# ML estimates for possibly hypothetical materials

ML-r2SCAN+U gives Ti16V2ZnO32 (Pm) (at 300 K) a phonon frequency below which 50% of the heat is carried of 69.3 1/cm. ML-r²SCAN predicts that SrNi3O4 (Cmmm) (at 300 K) has a phonon frequency below which 50% of the heat is carried of 80.4 1/cm.